Machine-learning estimates, not calculations

- P3121 Se(10-10) on I-42d ZnGeAs2(110): ML-estimated r2SCAN+rVV10 work of separation 0.3 J/m²
- rock-salt HoS (100) on orthorhombic Li2PdO2 (001): ML-estimated r2SCAN+rVV10 (remark: this method failed a lab check: work of separation) work of separation 1.5 J/m²
- hexagonal Mg (10-11) on trigonal Ti2O (01-11): ML-estimated r2SCAN+rVV10 work of separation 1.9 J/m²
- cubic TmMg (110) on rhombohedral RbLuSe2 (0001): ML-estimated r2SCAN+rVV10 (remark: this method failed a lab check: work of separation) work of separation 0.3 J/m²
- α-Ga (001) on tetragonal TiAl3 (001): ML-estimated r2SCAN+rVV10 work of separation 2.9 J/m²
- TaN (11-20) (P-62m) on δ-Ni2Si (101): ML-estimated r2SCAN+rVV10 work of separation 2.4 J/m²
- trigonal MgBr2 (0001) on rhombohedral RbSmS2 (10-14): ML-estimated r2SCAN+rVV10 work of separation 0.2 J/m²
- Fm-3m Rh(100) on I41md TaP(103): ML-estimated r2SCAN+rVV10 work of separation 4.6 J/m²
- La (111)/ZnTiO3 (0001): ML-estimated r2SCAN+rVV10 (remark: this method failed a lab check: a work of adhesion's change between two substrates) work of separation 2.2 J/m²
- cubic PdCu3 (100) on tetragonal Rb2HgO2 (001): ML-estimated r2SCAN+rVV10 (remark: this method failed a lab check: work of separation) work of separation 0.4 J/m²
- cubic SrMnO3 (100) on tetragonal HfO2 (100): ML-estimated r2SCAN+rVV10 work of separation 2.2 J/m²
- Cmc21 WP2(111) on I-42d AgGaTe2(101): ML-estimated r2SCAN+rVV10 (remark: this method failed a lab check: work of separation) work of separation 1.2 J/m²
- tetragonal Sn (110) on tetragonal TiAl3 (112): ML-estimated r2SCAN+rVV10 work of separation 1.7 J/m²
- F-43m ScPtSb(100) on Fm-3m CaO(100): ML-estimated r2SCAN+rVV10 work of separation 0.7 J/m²
- bcc K (100) on cubic SrTe (100): ML-estimated r2SCAN+rVV10 (remark: this method failed a lab check: work of separation) work of separation 0.3 J/m²
- tetragonal ZrAl3 (001) on hexagonal HfB2 (11-20): ML-estimated r2SCAN+rVV10 work of separation 3.4 J/m²
- trigonal CaZn2P2 (0001) on cubic HfO2 (111): ML-estimated r2SCAN+rVV10 work of separation 0.5 J/m²
- Pnma Pd3B(010) on R3m Sb2TeSe2(0001): ML-estimated r2SCAN+rVV10 (remark: this method failed a lab check: work of separation) work of separation 1.3 J/m²
- MoSi2-type TaNi2 (110) on orthorhombic GaO2H (100): ML-estimated r2SCAN+rVV10 (remark: this method failed a lab check: work of separation) work of separation 1.1 J/m²
- hexagonal CuS (0001) on orthorhombic Ba2ZnAs2 (110): ML-estimated r2SCAN+rVV10 (remark: this method failed a lab check: work of separation) work of separation 1.1 J/m²
- Pm-3m RuAl(100) on Fm-3m Ag(111): ML-estimated r2SCAN+rVV10 work of separation 3 J/m²
- Heusler Co2FeSi (111) on fcc Th (100): ML-estimated r2SCAN+rVV10 work of separation 3.6 J/m²
- hexagonal MgB2 (0001) on cubic GaP (110): ML-estimated r2SCAN+rVV10 (remark: this method failed a lab check: work of separation) work of separation 2.2 J/m²
- F-43m NiMnSb(100) on F-43m GaAs(100): ML-estimated r2SCAN+rVV10 (remark: this method failed a lab check: work of separation) work of separation 2.6 J/m²